compound & symmetry & method & elastic constant C$_{44}$ [GPa] \\
\hline
SrP$_{23}$ & P2$_1$, No. 4 & ML-r2SCAN & 14.7 \\
SnTi$_{10}$Ba$_3$Sb$_9$ & I4mm, No. 107 & ML-r2SCAN & 29.1 \\
ZnNb$_2$Ta$_3$ & Cmmm, No. 65 & ML-r2SCAN & 60.1 \\
Hg$_3$CdMn$_6$Se$_{16}$ & P2/m, No. 10 & ML-r2SCAN & 12.7 \\
Hf$_2$S$_5$ & P2$_1$/m, No. 11 & ML-r2SCAN+rVV10 & 22.4 \\
Y$_8$B$_4$Pd$_9$Au$_3$ & Pmm2, No. 25 & ML-r2SCAN & 35.6 \\
SnAuYb & P$\bar{6}$2m, No. 189 & ML-r2SCAN & 42.1 \\
CuSc$_6$Sb$_2$ & P$\bar{6}$2m, No. 189 & ML-r2SCAN & 56.1 \\
GeScO$_2$ & P2/c, No. 13 & ML-r2SCAN+U & 42.4 \\
Mg$_2$PrO$_4$ & C2/m, No. 12 & ML-r2SCAN & 54.8 \\
NaMnCrTe3 & P-6c2 & ML-r2SCAN+rVV10 & 14.8 \\
Gd2Os & Fm-3m & ML-r2SCAN & 24.5 \\
Ca2Al3InPt5 & C2/m & ML-r2SCAN & 42.1 \\
TiAsS & Immm, No. 71 & ML-r2SCAN & 74.0 \\
Rh$_{24}$CdZn$_3$Mn$_6$Y$_2$ & C2/m, No. 12 & ML-r2SCAN & 88.2 \\
Mn$_2$ScBN & Cmcm, No. 63 & ML-r2SCAN & 119.7 \\
Mg3Ti2Cu4 & P-3m1 & ML-r2SCAN & 42.2 \\
MnCaTe$_2$ & P$\bar{3}$m1, No. 164 & ML-r2SCAN+rVV10 & 30.4 \\
GaZn$_5$Mn$_5$Si & P2$_1$/c, No. 14 & ML-r2SCAN & 58.7 \\
silver aluminum telluride (AgAlTe$_2$) & Ibam, No. 72 & ML-r2SCAN+rVV10 and r2SCAN & 13.1 \\
Si$_4$TiNi$_5$ & P4/mmm, No. 123 & ML-r2SCAN & 105.6 \\
GaRh$_2$Y$_3$ & P$\bar{6}$2m, No. 189 & ML-r2SCAN & 31.8 \\
Hf6Ni16Si7 & Fm-3m & ML-r2SCAN & 115.3 \\
Ni4SnAs3 & Cmcm & ML-r2SCAN & 59.2 \\
PtRaF$_6$ & R$\bar{3}$, No. 148 & ML-r2SCAN & 28.7 \\
Ni$_4$GeSb$_{12}$ & Im$\bar{3}$, No. 204 & ML-r2SCAN & 26.8 \\
MnMgCaGe$_2$ & I$\bar{4}$m2, No. 119 & ML-r2SCAN & 43.8 \\
CoBa$_2$O$_3$Cl & P2$_1$/m, No. 11 & ML-r2SCAN+U & 28.7 \\
In$_3$YC$_2$S$_2$ & P3m1, No. 156 & ML-r2SCAN & 34.2 \\
Fe$_2$Nd$_5$C$_6$ & R$\bar{3}$m, No. 166 & ML-r2SCAN & 40.0 \\
Sr2RuC2 & I4/mmm & ML-r2SCAN & 5.1 \\
Be$_3$Pd$_4$P & P4/mmm, No. 123 & ML-r2SCAN & 60.5 \\